1. Cl in an hcp Co matrix (T = 550 K): ML-r2SCAN meta-GGA free energy of solute segregation to grain boundaries -1.12 eV
2. F in Pt at 400 K: ML-r2SCAN meta-GGA free energy of solute segregation to grain boundaries -0.70 eV
3. Al(Br) alloy at 500 K: ML-r2SCAN meta-GGA free energy of solute segregation to grain boundaries -1.64 eV
4. Ta(Sn) alloy at 650 K: ML-r2SCAN meta-GGA free energy of solute segregation to grain boundaries -0.44 eV